Machine-learning estimates, not calculations

crystal; space group; system; method; remark; result
monoclinic HfO2; -; one C atom in an interstitial position and substitutional Ba on the Hf site on neighbouring sites; surrogate HSE06; shallow levels aren't counted; E(-2/-3) − E_VBM 4.2 eV
θ-Al2O3; C2/m; Co_i-F_i pair; estimated HSE06; -; pair binding energy (Co_i(+2) + F_i(0) → Co_i–F_i(+2)) 0.44 eV